compound; symmetry; method; remark; result
tetragonal Y3Hf17Au2S34; I4/mmm, No. 139; ML-r²SCAN+rVV10; -; estimated band gap 0.0 eV
InxGa1−xAs (x = 0.75)/InxGa1−xP (x = 0.8125) heterostructure, pseudomorphic on AlAs(001); -; ML-HSE06 with spin–orbit coupling; this method failed a lab check; electron barrier from the first layer into the second 0.5 eV
PbHfO3/BaxPb1−xTiO3 (x = 0.5) heterostructure, pseudomorphic on LaScO3(001); -; an ML model of a dielectric-dependent hybrid with spin–orbit coupling; this method failed a lab check; electron barrier from the first layer into the second -0.8 eV
tetragonal Mg3Cu2B18Rh; P4/mmm, No. 123; ML-DFT-r2SCAN; -; plasma frequency 2.8 eV